ML-r2SCAN meta-GGA predicts that SrPbB2S6 (R-3) has a mh* (ab plane) of 1.0 m₀.

ML-r2SCAN meta-GGA predicts that La3Ag3Sb4 (I-43d) has a highest long-wavelength LO phonon frequency ωLO of 157 1/cm.

ML-r2SCAN meta-GGA gives RbSr3La3Zn33 (R3) a spectral reflectance R(λ) at 633 nm of 66 %.

ML-r2SCAN meta-GGA predicts that a neutral Ir vacancy in GdIrGa (Pnma) (Ir-rich) has a formation energy of the unrelaxed defect of 2.1 eV.